Estimated by a model fitted to DFT

Q: What does ML-estimated HSE06 hybrid DFT give for a complex of Nb substituting for Hf and a Mn interstitial defect (Nb_{Hf}–Mn_{i}) in monoclinic hafnium dioxide (space group P2_1/c)?
A: The pair binding energy (> 0 is attractive) for neutral defects is 0.45 eV.

Task: estimate the ML-r2SCAN meta-GGA result for Mg diffusing interstitially in 3C-carborundum (q = +2).
Answer: migration barrier 2.43 eV

Q: What does estimated HSE06 hybrid DFT give for Sc on Zr's site next to Zn on Zr's site in monoclinic ZrO2 (space group P21/c)?
A: The pair binding energy (> 0 is attractive) for (Sc_{Zr}–Zn_{Zr})⁰ from Sc_{Zr}⁰ + Zn_{Zr}⁰ is 0.92 eV.

Q: What does ML-HSE06 hybrid DFT give for a complex of F substituting for Si and a Fe interstitial defect (F_{Si}–Fe_{i}) in zincblende GeSi (modeled as an ordered alloy)?
A: The pair binding energy (> 0 is attractive) for neutral defects is 1.14 eV.

Q: What does surrogate HSE06 hybrid DFT give for C on Ga's site next to interstitial K in zinc-blende GaAs (space group F-43m)?
A: The pair binding energy (> 0 is attractive) for (C_{Ga}–K_{i})⁺² from C_{Ga}⁺¹ + K_{i}⁺¹ is -0.14 eV.

Q: What does ML-predicted HSE06 hybrid DFT give for a complex of substitutional Mg and substitutional Sc (MgC–ScC) in cubic diamond (carbon)?
A: The pair binding energy (> 0 is attractive) for Fermi level at the valence band maximum is 6.02 eV.

Q: What does ML-estimated HSE06 hybrid DFT give for a complex of S substituting for P and a vacant Ga site (SP–VGa) in zincblende gallium(III) phosphide?
A: The pair binding energy (> 0 is attractive) for Fermi level at the conduction band minimum is 1.77 eV.

Task: estimate the ML-HSE06 hybrid DFT result for a complex of Sc substituting for Y and an O self-interstitial (Sc_{Y}–O_{i}) in cubic yttrium(III) oxide (space group Ia-3).
Answer: pair binding energy (> 0 is attractive) for neutral defects 0.21 eV